Surrogate-model predictions

Pnnm RuAs2(001)/P6322 CaTa4O11(11-20) / estimated r²SCAN+rVV10 / work of separation 1.18 J/m²